Neural-network predictions for materials that may not exist:

Formula	Theory	Remark	Result
NdRhO3(100)/Cu2WS4(001) heterojunction	ML-r2SCAN+rVV10 with HSE06 band edges	4f levels left out	VBM of NdRhO3 relative to Cu2WS4 0.63 eV
amorphous Pb47La29Hf24 oxide	ML-r2SCAN+rVV10	a learned potential made the glass	E 55 GPa